# ML estimates (not first-principles results)

When TaNbN2O2 (#182) is calculated with ML-PBEsol, the estimated band gap is 1.3 eV.